Estimates from a network trained on simulations for known or invented materials:

- TiMnGe [P-62m]: ML-DFT-r2SCAN bulk modulus B<sub>0</sub> 118 GPa
- CdSe [F-43m], Ca on Cd's site: ML-DD-RSH-CAM (remark: further charges may be stable) transition level ε(+1/0) measured from the VBM 0.1 eV
- LaAlCu<sub>2</sub> [P6<sub>3</sub>/mmc], neutral lanthanum vacancy, lanthanum chemical potential at its upper limit: ML-DFT-r2SCAN E<sub>f</sub> 3.0 eV
- Ca<sub>4</sub>Sb<sub>2</sub>O [I4/mmm], tellurium on the antimony site: ML-DFT-HSE06 (remark: further charges may be stable) transition level ε(+1/0) measured from the VBM 1.6 eV
- a-Sb<sub>40</sub>Te<sub>51</sub>Se<sub>9</sub> (at.%): an ML model of a learned potential density ρ 5.9 g/cm^3
- Pt<sub>3</sub>Sn(111) deposited on Ta-terminated TaN(10−12) (tungsten carbide type): ML-r²SCAN+rVV10 (remark: this method failed a lab check) ideal work of separation 4.4 J m-2
- a-Si<sub>19</sub>As<sub>25</sub>Te<sub>56</sub> (at.%): ML-r²SCAN+rVV10 (remark: a learned potential made the glass) density ρ 4.8 g/cm^3
- Mn<sub>3</sub>V<sub>2</sub>O<sub>8</sub> (manganese(II) orthovanadate) [P4<sub>3</sub>32], (100) face: ML-DFT-r2SCAN ionization potential (IP) 5.4 eV
- Ca<sub>2</sub>AgAu<sub>2</sub> [Immm]: ML-DFT-r2SCAN bulk modulus B<sub>0</sub> 61 GPa
- TmBI3Br3 [Cmmm]: ML-HSE06+D3 (remark: 4f levels left out) estimated band gap 3.2 eV
- amorphous Zn<sub>0.6</sub>Y<sub>0.4</sub>O<sub>1.2</sub>/SiGe: ML-r²SCAN with hybrid band edges (remark: a learned potential made the glass; this method failed a lab check) conduction-edge offset (insulator relative to the semiconductor) 0.6 eV
- Sc<sub>5</sub>Si<sub>3</sub>/H-terminated diamond(100) Schottky contact: ML-DFT-r2SCAN interfacial energy 1.8 J m-2